tetragonal Co2YbO4Cl (space group P4/mmm), at 300 K by ML-r²SCAN => percentage contribution of four-phonon processes to the scattering of heat-carrying phonons 6.3